| crystal | symmetry | method | plasma frequency [eV] |
|---|---|---|---|
| La2AgZn3Ta4 | P-4m2 | ML-DFT-r2SCAN | 3.1 |